# Properties predicted by machine learning for real and hypothetical materials

## yttrium manganese aluminum selenide (Y3MnAlSe7) (space group P6_3)
ML-r2SCAN and HSE06 results
refr. index: 2.69

## yttrium palladium phosphide (YPd7P2) (space group I4/mmm)
ML-DFT-r2SCAN results
resistivity–mean free path product along the worst axis: 22.0 ×10⁻¹⁶ Ω m²

## sodium lithium indium nitride (Na2LiInN2) (space group Ibam)
ML-r2SCAN + spin-orbit coupling results
r2SCAN-calculated gap including spin-orbit effects: 1.23 eV

## Zr2AlGa7 intermetallic (space group P4mm)
ML-DFT-r2SCAN results
average interband ε₂ between 800 and 2500 nm: 47.1

## Sr3Au2Al9 intermetallic (space group Immm)
ML-DFT-r2SCAN results
small-sphere absorption in water over the 700–1350 nm range: 4.79 μm²/μm³

## Au3Zn intermetallic (space group Pmmn)
ML-DFT-r2SCAN results
hyperbolic bandwidth: 0.000 eV

## K2Bi2(SO4)F6 (space group P2_1/c)
ML-r2SCAN shifted to the HSE06 gap results
long-wavelength refractive index: 1.69

## ScGaPtAg intermetallic (space group F-43m)
ML-DFT-r2SCAN results
intensity reflection coefficient at 450 nm: 35.6 %

## lanthanum copper sulfide (La2CuS4) (space group P2_1/c), at 300 K
ML-DFT-r2SCAN results
frequency at which the normalised accumulated lattice thermal conductivity reaches 90%: 159 1/cm

## HfZr2TiAu2 intermetallic (space group P-1)
ML-DFT-r2SCAN results
estimated E_g (with SOC): 0.00 eV

## GeMg5Au2 (space group Immm)
ML-DFT-r2SCAN results
small-sphere absorption in water over the 700–1350 nm range: 4.74 μm²/μm³

## Ba2PdNi3Bi4 (space group P-4m2)
ML-r2SCAN+rVV10 results
small-sphere absorption in water over the 400–700 nm range: 20.7 μm²/μm³

## FeCo2Pt2 (space group Cmmm)
ML-DFT-r2SCAN results
single-crystal elastic constant C12: 170 GPa

## HfMg intermetallic (space group C2/m)
ML-DFT-r2SCAN results
intensity reflection coefficient at 450 nm: 58.9 %

## platinum calcium germanide (PtCaGe3) (space group Cmcm)
ML-DFT-r2SCAN results
intensity reflection coefficient at 550 nm: 49.3 %

## P2S5 (space group Fdd2)
ML-r2SCAN+rVV10 and r2SCAN results
maximum longitudinal piezoelectric stress coefficient: 0.07 C/m2